Machine-learning estimates, not calculations

## rutile SnO2, interstitial Co atoms with charge +1
surrogate HSE06 results
long-range migration barrier: 0.39 eV